Output of a DFT surrogate for real and hypothetical materials (not first-principles results):

ML-r2SCAN+rVV10 run on Pa-3 PtAs2(100) on Fm-3m SrS(100) (remark: this method failed a lab check) finished: work of separation = 0.57 J/m2